# Surrogate-model predictions for possibly hypothetical materials (not first-principles results)

crystal; symmetry; case; theory; remark; result
hexagonal tantalum disilicide (0001) contact on hexagonal cadmium sulfide (112̄0), lattice match 2; -; -; ML-r2SCAN+rVV10 with HSE06 band edges; this method failed a lab check; ΦBn 0.18 eV
BaNiP₂O₇; P2₁/c, #14; one nickel and one barium atom with their lattice sites swapped, charge: 0; ML-r2SCAN+U; -; energy cost of swapping two nearby atoms 2.93 eV
cubic barium zirconate (110)/tetragonal lanthanum copper oxyselenide (102); -; -; ML-r2SCAN+rVV10; this method failed a lab check; separation work 1.10 J/m2
LaMn₃; Pm, #6; (1 1 2̄) surface; ML-DFT (r2SCAN); -; vacuum work function 3.15 eV